Formula	Symmetry	Method	Result
GaMgS$_4$Y	Imma	ML-r2SCAN+rVV10	average lattice thermal conductivity κ$_L$ at room temperature without isotope scattering (Boltzmann transport equation, r2SCAN) 6.4 W/(m K)
Pd in Au at 500 K	-	ML-r2SCAN meta-GGA	free energy change per solute atom on segregation from the bulk to grain boundaries -0.05 eV
Hf$_5$Sn$_3$/Si(110) contact	-	ML-r2SCAN meta-GGA	γ$_{int}$ 0.17 J m-2
C$_{14}$H$_{17}$BrN$_2$	P2$_1$	ML-r2SCAN meta-GGA	static dielectric constant κ 3.91